Output of a DFT surrogate for real and hypothetical materials (not simulated directly).

crystal & space group & functional & Abbe number \\
\hline
CsZnInF6 & Imma & ML-r2SCAN shifted to the HSE06 gap with spin–orbit coupling & 72 \\